# Approximate values from a learned model (not simulated directly)

## BaMn(MoO4)HF (P-1)
ML-r2SCAN+U results
distance to the next conduction band of its spin: 0.05 eV

## Sr6ScCr(BO3)6 (R-3)
ML-r2SCAN+U results
largest spin moment within a sphere: 2.52 μB